Machine-learning estimates, not calculations

When Ge on Si's site next to interstitial Be in diamond cubic Si is calculated with ML-predicted HSE06 (remark: shallow levels aren't counted), the E(+2/0) − E_VBM is 0.49 eV.
We ran surrogate HSE06 on the Be_Mo-Ta_Mo complex in 2H-MoS2 (remark: shallow levels aren't counted) and found that its transition level above valence band (0/-1) is 0.19 eV.